Estimated by a model fitted to DFT

Ge (Fd-3m), Ni migration by the vacancy mechanism, diamond-cubic, on Ge's site, paired with a vacancy of Ge, charge +1
functional: ML-predicted r2SCAN
migration barrier: 0.86 eV

ZnS (F-43m), Sc migration by the vacancy mechanism, zinc-blende, on Zn's site, paired with a vacancy of Zn, charge -1
functional: surrogate HSE06
migration barrier: 1.41 eV

ordered zinc-blende In₀.₅Ga₀.₅As, Coᵢ diffusion, q=+3
functional: estimated r2SCAN
migration barrier: 0.76 eV

bulk 2H-MoS₂, Niᵢ diffusion, q=+2
functional: ML-predicted r2SCAN
migration barrier: 1.03 eV